Estimates for ideal, clean interfaces

* LaZn (100) deposited on PrPt<sub>2</sub> (100): estimated r²SCAN+rVV10 ideal work of separation (W<sub>sep</sub>) 3.15 J m-2
* Pm-3m Cu3Au(111) on Im-3m Mo(111): estimated r²SCAN+rVV10 ideal work of separation (W<sub>sep</sub>) 3.52 J m-2
* dimolybdenum carbide (101) deposited on diplatinum silicide (101): estimated r²SCAN+rVV10 ideal work of separation (W<sub>sep</sub>) 3.4 J m-2
* Cu<sub>2</sub>SnTe<sub>3</sub> (101) deposited on CaCd<sub>2</sub>As<sub>2</sub> (0001): estimated r²SCAN+rVV10 (remark: this method failed a lab check: work of separation) ideal work of separation (W<sub>sep</sub>) 0.72 J m-2
* Fd-3m LaMg2(110) on P6/mmm TaB2(10-11): estimated r²SCAN+rVV10 ideal work of separation (W<sub>sep</sub>) 2.66 J m-2
* YPt<sub>2</sub> (110) deposited on cadmium (10-10): estimated r²SCAN+rVV10 ideal work of separation (W<sub>sep</sub>) 2.6 J m-2
* Pm-3m Cu3Au(100) on Pnma CaTiO3(010): estimated r²SCAN+rVV10 (remark: this method failed a lab check: work of separation) ideal work of separation (W<sub>sep</sub>) 1.71 J m-2
* scandium monosulfide (100) deposited on technetium (10-10): estimated r²SCAN+rVV10 ideal work of separation (W<sub>sep</sub>) 2.49 J m-2
* Pt<sub>2</sub>Ge<sub>3</sub> (100) deposited on zinc telluride (110): estimated r²SCAN+rVV10 (remark: this method failed a lab check: work of separation) ideal work of separation (W<sub>sep</sub>) 1.24 J m-2
* Ca<sub>2</sub>AsI (10-14) deposited on sodium fluoride (100): estimated r²SCAN+rVV10 ideal work of separation (W<sub>sep</sub>) 0.53 J m-2
* P4/nmm AgLaOS(001) on P4/nmm NdSF(001): estimated r²SCAN+rVV10 ideal work of separation (W<sub>sep</sub>) 1.23 J m-2
* RbAgO (110) deposited on GST (0001): estimated r²SCAN+rVV10 ideal work of separation (W<sub>sep</sub>) 0.34 J m-2
* Mn<sub>2</sub>Au (001) deposited on tantalum nitride (10-10) (P-6m2): estimated r²SCAN+rVV10 ideal work of separation (W<sub>sep</sub>) 2.71 J m-2
* F-43m CdS(110) on Fdd2 Au2O3(110): estimated r²SCAN+rVV10 ideal work of separation (W<sub>sep</sub>) 2.21 J m-2
* Fm-3m AgCl(100) on I-4 Cu2ZnSnS4(100): estimated r²SCAN+rVV10 ideal work of separation (W<sub>sep</sub>) 0.66 J m-2
* Fd-3m Co3O4(100) on R-3m NaInSe2(10-14): estimated r²SCAN+rVV10 ideal work of separation (W<sub>sep</sub>) 1.33 J m-2
* Pm-3m NiAl(111) on Pm-3m LaPb3(111): estimated r²SCAN+rVV10 ideal work of separation (W<sub>sep</sub>) 2.21 J m-2
* Fd-3m YRh2(100) on Pm-3m SrHg(100): estimated r²SCAN+rVV10 ideal work of separation (W<sub>sep</sub>) 2.28 J m-2
* V<sub>3</sub>B<sub>4</sub> (001) deposited on dicobalt boride (101): estimated r²SCAN+rVV10 ideal work of separation (W<sub>sep</sub>) 4.82 J m-2
* gallium phosphide (110) deposited on iron diarsenide (010): estimated r²SCAN+rVV10 ideal work of separation (W<sub>sep</sub>) 1.6 J m-2
* FeAl<sub>6</sub> (001) deposited on Ti<sub>3</sub>Se<sub>4</sub> (10-10): estimated r²SCAN+rVV10 ideal work of separation (W<sub>sep</sub>) 1.53 J m-2
* iron monoboride (001) deposited on technetium (10-10): estimated r²SCAN+rVV10 ideal work of separation (W<sub>sep</sub>) 4.32 J m-2
* Fm-3m HoTe(100) on P3121 Te(10-10): estimated r²SCAN+rVV10 (remark: this method failed a lab check: work of separation) ideal work of separation (W<sub>sep</sub>) 0.75 J m-2
* cobalt distannide (110) deposited on RbTmS<sub>2</sub> (10-14): estimated r²SCAN+rVV10 (remark: this method failed a lab check: work of separation) ideal work of separation (W<sub>sep</sub>) 0.77 J m-2